compound	symmetry	method	mean electron mass [m_e]
K4P2S6	No. 14	ML-r2SCAN+rVV10	1.63
Li2MgO4Ru	No. 10	ML-DFT (r2SCAN)	3.9